Rough figures, taken from calculations and perturbed at random

## α-Al2O3 (R-3c), C on O's site next to C on O's site
approximate HSE results
remark: a level of C_O–C_O may be missing
donor level (1+/0) above E_v: 3.89 eV

## monoclinic HfO2 (P21/c), Si on Hf's site next to a vacancy of O
approximate HSE results
double acceptor level (1-/2-) above E_v: 5.38 eV

## bixbyite indium sesquioxide, nitrogen–fluorine complex (N_O–F_i)
approximate HSE results
remark: N_O–F_i(0) can rearrange into a lower defect; the host may rearrange around N_O–F_i(0); N_O–F_i can rearrange into a lower defect
acceptor level (0/1-) above E_v: 1.76 eV

## ordered Hf0.5Zr0.5O2 (Pc), lanthanum–tantalum complex (La_Hf–Ta_Hf), an ordered alloy
approximate HSE results
remark: some electrons of La_Hf–Ta_Hf(-4) may be the host's own; some electrons of La_Hf–Ta_Hf(-5) may be the host's own; La_Hf–Ta_Hf(-5) may not be converged
transition level (4-/5-) above E_v: 6.06 eV